TiRhPtAl₇ (I4mm)
functional: ML-r2SCAN
phonon-limited resistivity at 300 K: 26.1 μΩ cm

Dy₂Mo (P6/mmm)
functional: ML-r2SCAN
phonon-limited resistivity at 300 K: 80 μΩ cm

Al9B2C (P-3m1)
functional: ML-r2SCAN
phonon-limited resistivity at 300 K: 10.4 μΩ cm

Hf₁₅Mn₃Sb₂Te₄ (I4/mcm)
functional: ML-r2SCAN
phonon-limited resistivity at 300 K: 122 μΩ cm

GaGe₂ (I4₁/amd)
functional: ML-PBEsol
phonon-limited resistivity at 300 K: 29.5 μΩ cm

ZrNbN₂ (R3̄m)
functional: ML-PBEsol
phonon-limited resistivity at 300 K: 18.7 μΩ cm

Ta3B4 (Immm)
functional: ML-r2SCAN
phonon-limited resistivity at 300 K: 9.9 μΩ cm

Ca₂RhGa (P2₁/m)
functional: ML-PBEsol
phonon-limited resistivity at 300 K: 32.3 μΩ cm

CaTi9C3N6 (C2)
functional: ML-PBEsol
phonon-limited resistivity at 300 K: 31.9 μΩ cm

ZrGaGe (Cmcm)
functional: ML-r2SCAN
phonon-limited resistivity at 300 K: 19.9 μΩ cm

NbMo₅N₁₂ (Pm3̄m)
functional: ML-r2SCAN
phonon-limited resistivity at 300 K: 57 μΩ cm

GeV₁₆S₂₄ (P1̄)
functional: ML-PBEsol with spin–orbit coupling
phonon-limited resistivity at 300 K: 251 μΩ cm

MnAuTe₄ (C2/m)
functional: ML-PBEsol with spin–orbit coupling
phonon-limited resistivity at 300 K: 51 μΩ cm

SrNi₄Zn₈ (I4/mmm)
functional: ML-r2SCAN
phonon-limited resistivity at 300 K: 16.5 μΩ cm

NbZr2P2 (R-3m)
functional: ML-r2SCAN
phonon-limited resistivity at 300 K: 30.5 μΩ cm

titanium ditelluride (TiTe₂) (P4/nmm)
functional: ML-PBEsol
phonon-limited resistivity at 300 K: 60 μΩ cm

LiTi₆N₆ (C2/m)
functional: ML-r2SCAN
phonon-limited resistivity at 300 K: 51 μΩ cm

NiRhTaTe₂ (Pnma)
functional: ML-r2SCAN
phonon-limited resistivity at 300 K: 82 μΩ cm

CeMn₄B (P6/mmm)
functional: ML-PBEsol
phonon-limited resistivity at 300 K: 101 μΩ cm

HfTiP (P3̄1m)
functional: ML-r2SCAN
phonon-limited resistivity at 300 K: 38.8 μΩ cm

Mn2S (P-3m1)
functional: ML-r2SCAN
phonon-limited resistivity at 300 K: 70 μΩ cm

Hf₆GeSeO₂ (Cm)
functional: ML-r2SCAN
phonon-limited resistivity at 300 K: 68 μΩ cm

YScB₄ (P6/mmm)
functional: ML-r2SCAN
phonon-limited resistivity at 300 K: 11.8 μΩ cm

Ac₄Mg₃Ga₁₀Rh₇ (Pmmm)
functional: ML-r2SCAN
phonon-limited resistivity at 300 K: 57 μΩ cm